Surrogate-model predictions

[ML-estimated r2SCAN+rVV10] Li2Se (110) covered by Gd2Ti2O7 (110): work of separation per unit area = 0.8 J/m²
[ML-estimated r2SCAN+rVV10] LaP (100) covered by BeSe (110): work of separation per unit area = 0.44 J/m²